Surrogate-model predictions for known or invented materials (not simulated directly):

Calculations on Zr53Cu38Ni9 metallic glass with ML-r2SCAN (remark: a learned potential made the glass; the modulus is about 15% above a fully relaxed glass's) yield a Young's modulus of 76 GPa.

Calculations on a-Si0.8Mg0.15B0.05O1.691N0.089 with ML-r²SCAN+rVV10 (remark: a learned potential made the glass) yield a Young's modulus of 75 GPa.

With ML-r²SCAN+rVV10, we obtain for amorphous Si60Fe40 at 3.463 g/cm³ (remark: a learned potential made the glass) a Young's modulus of 304 GPa.

Calculations on amorphous 63SiO2–37HfO2 (mol%) with ML-r²SCAN+rVV10 (remark: a learned potential made the glass) yield a Young's modulus of 78 GPa.

With ML-r2SCAN, we obtain for amorphous Co60Ga19B21 (remark: a learned potential made the glass; the modulus is about 15% above a fully relaxed glass's) a Young's modulus of 158 GPa.

Calculations on amorphous 48.5ZnO–18.3Ga2O3–33.1HfO2 (mol%) with ML-r²SCAN+rVV10 (remark: a learned potential made the glass) yield a Young's modulus of 110 GPa.

With ML-r²SCAN+rVV10, we obtain for amorphous Hf53Si37Al10 oxide (remark: a learned potential made the glass) a Young's modulus of 108 GPa.

Calculations on amorphous 65.5SnO2–14.9In2O3–10.3BaO–9.2ZnO (mol%) with ML-r²SCAN+rVV10 (remark: a learned potential made the glass) yield a Young's modulus of 107 GPa.

With ML-r²SCAN+rVV10, we obtain for amorphous Si58N42 at 2.362 g/cm³ (remark: a learned potential made the glass) a Young's modulus of 151 GPa.

Calculations on amorphous 58.2ZrO2–9.9Ta2O5–17.6MgO–14.3SiO2 (mol%) with ML-r²SCAN+rVV10 (remark: a learned potential made the glass) yield a Young's modulus of 119 GPa.

Calculations on amorphous 75ZnO–14HfO2–11SnO2 (mol%) with ML-r²SCAN+rVV10 (remark: a learned potential made the glass) yield a Young's modulus of 106 GPa.

With ML-r²SCAN+rVV10, we obtain for amorphous Ta41Sr37Nb22 oxide (remark: a learned potential made the glass) a Young's modulus of 67 GPa.